A fitted model's guesses for possibly hypothetical materials (not calculations):

β-AlIn0.25Ga0.75O3/β-Ga2O3 on β-AlGaO3(−201) by an ML model of a dielectric-dependent hybrid+SOC (remark: this method failed a lab check) -> electron barrier from β-AlIn0.25Ga0.75O3 into β-Ga2O3 -0.61 eV
junction between PbSnO3 and KSb0.5Nb0.5O3 on a (001) Sr0.5Pb0.5Hf0.25Ti0.75O3 substrate by an ML model of a dielectric-dependent hybrid+SOC (remark: this method failed a lab check) -> electron barrier from PbSnO3 into KNb0.5Sb0.5O3 0.59 eV
junction between β-Al1.5In0.25Ga0.25O3 and β-Ga1.5In0.5O3 on a (001) β-In0.25Ga1.75O3 substrate by an ML model of a dielectric-dependent hybrid+SOC (remark: this method failed a lab check) -> electron barrier from β-Al1.5In0.25Ga0.25O3 into β-In0.5Ga1.5O3 -1.10 eV
junction between BaZrO3 and KTaO3 on a (001) NdScO3 substrate by an ML model of a dielectric-dependent hybrid+SOC (remark: this method failed a lab check) -> electron barrier from BaZrO3 into KTaO3 -1.32 eV
junction between CaTiO3 and SrTiO3 on a (001) Sr0.5Ca0.5SnO3 substrate by an ML model of a dielectric-dependent hybrid+SOC (remark: this method failed a lab check) -> electron barrier from CaTiO3 into SrTiO3 -0.14 eV
junction between La0.5Y0.5In0.25Sc0.75O3 and LaGaO3 on a (001) SrTiO3 substrate by an ML model of a dielectric-dependent hybrid+SOC (remark: this method failed a lab check) -> electron barrier from La0.5Y0.5In0.25Sc0.75O3 into LaGaO3 -0.92 eV
junction between β-Ga1.75Al0.25O3 and β-Al0.25In0.5Ga1.25O3 on a (001) β-Ga2O3 substrate by an ML model of a dielectric-dependent hybrid+SOC (remark: this method failed a lab check) -> electron barrier from β-Al0.25Ga1.75O3 into β-Al0.25In0.5Ga1.25O3 -0.39 eV
KNbO3/BiScO3 on KTaO3(001) by an ML model of a dielectric-dependent hybrid+SOC (remark: this method failed a lab check) -> electron barrier from KNbO3 into BiScO3 1.33 eV
junction between Bi0.5La0.5ScO3 and SrZrO3 on a (001) PbSnO3 substrate by an ML model of a dielectric-dependent hybrid+SOC (remark: this method failed a lab check) -> electron barrier from La0.5Bi0.5ScO3 into SrZrO3 0.95 eV
β-Al0.5In0.25Ga1.25O3/β-AlGaO3 on β-Al0.5In0.5GaO3(010) by an ML model of a dielectric-dependent hybrid+SOC (remark: this method failed a lab check) -> electron barrier from β-Al0.5In0.25Ga1.25O3 into β-AlGaO3 0.74 eV
LaScO3/K0.5Na0.5NbO3 on Na0.5Ag0.5NbO3(001) by an ML model of a dielectric-dependent hybrid+SOC (remark: this method failed a lab check) -> electron barrier from LaScO3 into K0.5Na0.5NbO3 -3.23 eV
junction between BaSn0.25Zr0.75O3 and KNb0.5Ta0.5O3 on a (001) Ba0.5Sr0.5HfO3 substrate by an ML model of a dielectric-dependent hybrid+SOC (remark: this method failed a lab check) -> electron barrier from BaZr0.75Sn0.25O3 into KTa0.5Nb0.5O3 -2.14 eV